K₂Y₆Ho₂Mg₃O₁₆ (#14), (111̄) face by ML-r2SCAN (remark: 4f levels left out) => estimated gap at face 3.22 eV